These calculated values have been blurred a little, so none is exact

approximate DFT-HSE06 run on corundum (aluminium oxide), pair made of N incorporated on the O sublattice and a Cu interstitial defect (N_O–Cu_i) finished: charge-state transition level (+2/+1) referenced to the VBM = 2.13 eV